P6/mmm TaB2(10-12) on Fm-3m BaS(100)
functional: ML-r2SCAN+rVV10 with HSE06 band edges
remark: this method failed a lab check
electron barrier: 0.3 eV

Bi₃Se₄(0001) [R-3m]/zinc sulfide (100) [F-43m]
functional: ML-r2SCAN+rVV10 with HSE06 band edges
remark: this method failed a lab check
electron barrier: 2.3 eV

PtCoO₂(01-12) [R-3m]/lead selenide (100) [Fm-3m]
functional: ML-r2SCAN+rVV10 with HSE06 band edges
remark: this method failed a lab check
electron barrier: -0.1 eV

iridium oxide (110) [P4₂/mnm]/Sr₃P₄(010) [Fdd2]
functional: ML-r2SCAN+rVV10 with HSE06 band edges
remark: this method failed a lab check
electron barrier: 0.9 eV

scandium trialuminide (111) [Pm-3m]/tellurium dioxide (101) [P4₁2₁2]
functional: ML-r2SCAN+rVV10 with HSE06 band edges
remark: this method failed a lab check
electron barrier: 1.3 eV

I4/mmm VNi3(101) on P42/mnm CoF2(110)
functional: ML-r2SCAN+rVV10 with HSE06 band edges
remark: this method failed a lab check
electron barrier: 2.5 eV

Fm-3m TiN(100) on R-3m La2GeI2(0001)
functional: ML-r2SCAN+rVV10 with HSE06 band edges
remark: this method failed a lab check
electron barrier: -0.2 eV

tantalum arsenide (101) [I4₁md]/strontium zinc oxide (001) [Pnma]
functional: ML-r2SCAN+rVV10 with HSE06 band edges
remark: this method failed a lab check
electron barrier: 0.5 eV

tantalum diantimonide (20-1) [C2/m]/molybdenum disulfide (0001) [R3m]
functional: ML-r2SCAN+rVV10 with HSE06 band edges
remark: this method failed a lab check
electron barrier: 0.7 eV

vanadium phosphide (10-10) [P6₃/mmc]/yttrium scandate (001) [Pnma]
functional: ML-r2SCAN+rVV10 with HSE06 band edges
remark: this method failed a lab check
electron barrier: 2.7 eV

tantalum diarsenide (20-1) [C2/m]/gallium antimonide (100) [F-43m]
functional: ML-r2SCAN+rVV10 with HSE06 band edges
remark: this method failed a lab check
electron barrier: 0.6 eV

yttrium phosphide (100) [Fm-3m]/Si₃Ge(110) [P-4m2] [diamond structure (100)]
functional: ML-r2SCAN+rVV10 with HSE06 band edges
remark: this method failed a lab check
electron barrier: 0.5 eV